Learned estimates of DFT results for materials that may not exist:

compound & space group & theory & result \\
\hline
Ca2SeS & Pmmn & ML-r2SCAN, quasi-harmonic to first order & r2SCAN-calculated average linear thermal expansivity at T = 300 K 14 ×10⁻⁶ K⁻¹ \\
Cr3Se3O16 & R32 & ML-r2SCAN+U & αV/3 at 300 K 12 ×10⁻⁶ K⁻¹ \\
Fe2Hf2N3 & R-3m & ML-r2SCAN, quasi-harmonic to first order & r2SCAN-calculated average linear thermal expansivity at T = 300 K 7 ×10⁻⁶ K⁻¹ \\
Cu3ZnTa4O14 & Fd-3m & ML-r2SCAN, quasi-harmonic to first order & r2SCAN-calculated average linear thermal expansivity at T = 300 K 8 ×10⁻⁶ K⁻¹ \\
Pd3NbTe & Amm2 & ML-r2SCAN, quasi-harmonic to first order & r2SCAN-calculated average linear thermal expansivity at T = 300 K 13 ×10⁻⁶ K⁻¹ \\
Mg3Fe4 & I4/mmm & ML-r2SCAN, quasi-harmonic to first order & r2SCAN-calculated average linear thermal expansivity at T = 300 K 15 ×10⁻⁶ K⁻¹ \\
Fe6P9S & P321 & ML-r²SCAN & αV/3 at 300 K 7 ×10⁻⁶ K⁻¹ \\
Fe5MnHf3Si3 & P6_3mc & ML-r²SCAN & αV/3 at 300 K 8 ×10⁻⁶ K⁻¹ \\
HoNiSb & F-43m & ML-r²SCAN & αV/3 at 300 K 11 ×10⁻⁶ K⁻¹ \\
InTi5Sb2 & I4/mcm & ML-r2SCAN, quasi-harmonic to first order & r2SCAN-calculated average linear thermal expansivity at T = 300 K 10 ×10⁻⁶ K⁻¹ \\
Ag2Y & I4_1/amd & ML-r2SCAN, quasi-harmonic to first order & r2SCAN-calculated average linear thermal expansivity at T = 300 K 15 ×10⁻⁶ K⁻¹ \\
Nb4GaB3 & P63/mmc & ML-r2SCAN, quasi-harmonic to first order & r2SCAN-calculated average linear thermal expansivity at T = 300 K 6 ×10⁻⁶ K⁻¹ \\
ZnCu3S8 & R-3 & ML-r2SCAN+rVV10, quasi-harmonic to first order & r2SCAN-calculated average linear thermal expansivity at T = 300 K 14 ×10⁻⁶ K⁻¹ \\
ErTi10Zn2B2Rh14 & P31m & ML-r²SCAN & αV/3 at 300 K 9 ×10⁻⁶ K⁻¹ \\
ordered K2NaIn0.5Ga0.5Se4 & I-4 & ML-r²SCAN & αV/3 at 300 K 28 ×10⁻⁶ K⁻¹ \\
cubic Sm2O3 & - & ML-r2SCAN, quasi-harmonic to first order & r2SCAN-calculated average linear thermal expansivity at T = 300 K 7 ×10⁻⁶ K⁻¹ \\
GaCuO2 & R-3m & ML-r²SCAN & αV/3 at 300 K 7 ×10⁻⁶ K⁻¹ \\
Sr2Ge4Ir3Pd & Cm & ML-r²SCAN & αV/3 at 300 K 11 ×10⁻⁶ K⁻¹ \\
Al2Re6Cu3Hf & P3m1 & ML-r2SCAN, quasi-harmonic to first order & r2SCAN-calculated average linear thermal expansivity at T = 300 K 7 ×10⁻⁶ K⁻¹ \\
Li3Sb & Pm-3n & ML-r2SCAN+rVV10, quasi-harmonic to first order & r2SCAN-calculated average linear thermal expansivity at T = 300 K 31 ×10⁻⁶ K⁻¹ \\
CoLuC & P4/mmm & ML-r2SCAN, quasi-harmonic to first order & r2SCAN-calculated average linear thermal expansivity at T = 300 K 6 ×10⁻⁶ K⁻¹ \\
InBa2LiGe2 & Ibam & ML-r2SCAN+rVV10, quasi-harmonic to first order & r2SCAN-calculated average linear thermal expansivity at T = 300 K 17 ×10⁻⁶ K⁻¹ \\
ZnIrNbAu & F-43m & ML-r2SCAN, quasi-harmonic to first order & r2SCAN-calculated average linear thermal expansivity at T = 300 K 12 ×10⁻⁶ K⁻¹ \\
Ca3(SO4)3·2H2O & C2 & ML-r2SCAN, quasi-harmonic to first order & r2SCAN-calculated average linear thermal expansivity at T = 300 K 15 ×10⁻⁶ K⁻¹ \\
SnFe2Y12N9 & P6_3/mcm & ML-r2SCAN+rVV10, quasi-harmonic to first order & r2SCAN-calculated average linear thermal expansivity at T = 300 K 8 ×10⁻⁶ K⁻¹ \\
MgHf2CaLi4O8 & Fmm2 & ML-r2SCAN, quasi-harmonic to first order & r2SCAN-calculated average linear thermal expansivity at T = 300 K 15 ×10⁻⁶ K⁻¹ \\
C7H10CuO10 & P-1 & ML-r2SCAN, quasi-harmonic to first order & r2SCAN-calculated average linear thermal expansivity at T = 300 K 16 ×10⁻⁶ K⁻¹ \\
ZnHo & Cmcm & ML-r²SCAN & αV/3 at 300 K 14 ×10⁻⁶ K⁻¹ \\
InKSb3P & P2_1/m & ML-r2SCAN+rVV10 & αV/3 at 300 K 14 ×10⁻⁶ K⁻¹ \\
Ga3Fe2Si & Fd-3m & ML-r²SCAN & αV/3 at 300 K 14 ×10⁻⁶ K⁻¹ \\
Ni3Fe & Pm-3m & ML-r²SCAN & αV/3 at 300 K 11 ×10⁻⁶ K⁻¹ \\
Al4NiBPt6Rh6 & P2/m & ML-r²SCAN & αV/3 at 300 K 9 ×10⁻⁶ K⁻¹ \\